Estimates for ideal, clean interfaces

Pd(111)–β-silicon nitride-structured Si3N4(0001) interface by ML-r²SCAN+rVV10 (remark: this method failed its lab check) => work of separation (WoS) 2.28 J m-2
Ca(001)–TaC(110) interface by ML-r²SCAN+rVV10 (remark: this method has passed no lab check, and failed one on pairs that react) => work of separation (WoS) 3.08 J m-2
A15 W(110) on CsCl-type PrMg(111) by ML-r²SCAN+rVV10 => work of interfacial separation 3.38 J m-2
orthorhombic PtGe(001) on M'-type GdTaO4(001) by ML-r²SCAN+rVV10 (remark: this method failed a lab check: work of separation) => work of interfacial separation 0.91 J m-2
face-centered cubic Rh(110) on tetragonal CuGaTe2(110) by ML-r²SCAN+rVV10 (remark: this method failed a lab check: work of separation) => work of interfacial separation 2.53 J m-2
SnSe(100) [Pnma] on rhombohedral RbHoSe2(10-14) by ML-r²SCAN+rVV10 => work of interfacial separation 0.5 J m-2
P4/nmm HfSiS(001) on P63/mmc BaAgSb(10-10) by ML-r²SCAN+rVV10 (remark: this method failed a lab check: work of separation) => work of interfacial separation 0.53 J m-2
I41/amd YPO4(100) on Pnma SrZnO2(001) by ML-r²SCAN+rVV10 => work of interfacial separation 1.97 J m-2
monoclinic Pt5Se4(001) on cubic Ag2O(110) by ML-r²SCAN+rVV10 (remark: this method failed a lab check: work of separation) => work of interfacial separation 1.4 J m-2
rock-salt NiO(100) on orthorhombic BiInO3(110) by ML-r²SCAN+rVV10 => work of interfacial separation 0.78 J m-2
Pb(111)–TiO2-terminated SrTiO3(001) interface by ML-r²SCAN+rVV10 (remark: this method failed a lab check: a work of adhesion's change between two substrates) => work of separation (WoS) 0.56 J m-2
cubic Laves phase YRh2(111) on NaCl-type GdSb(100) by ML-r²SCAN+rVV10 => work of interfacial separation 2.64 J m-2